Values estimated by a neural network for known or invented materials

compound, symmetry, method, remark, result
cubic Ar (110) covered by cubic ScSb (100), -, ML-r²SCAN+rVV10 with HSE06 band edges, this method failed a lab check, Φ_Bn 3.47 eV
RhRu₃Sb₉Te₃, No. 146, ML-r2SCAN, -, low-frequency dielectric constant 31.6